# Learned estimates of DFT results for possibly hypothetical materials (not calculations)

an ML model of a dielectric-dependent hybrid+SOC run on β-Ga2O3/β-AlInxGa1−xO3 (x = 0.25) heterojunction on a (010) β-Al0.75In0.5Ga0.75O3 substrate (remark: this method failed a lab check) finished: valence-band edge of β-Ga2O3 above that of β-AlIn0.25Ga0.75O3 = 0.1 eV
ML-r2SCAN+D3 run on amorphous As41Sb11S48 (remark: a learned potential made the glass) finished: estimated energy gap excluding band tails = 1.8 eV